# Estimates from a network trained on simulations for real and hypothetical materials (not first-principles results)

We ran an ML model of a learned potential on melt-quenched amorphous Ge0.26Si0.25Sb0.05Te0.27Se0.17 and found that its density is 4.44 g/cm3.

We ran an ML model of a learned potential on melt-quenched amorphous AlSiOxNy (Al:Si = 52:48, O:N = 76:24) and found that its density is 2.75 g/cm3.

When amorphous Al42Ga32Re26 oxynitride with 21% N is calculated with an ML model of a learned potential, the density is 4.49 g/cm3.

When a-SiO₂-Al₂O₃-La₂O₃ (molar ratio 74.2:17:8.8) is calculated with an ML model of a learned potential, the density is 2.96 g/cm3.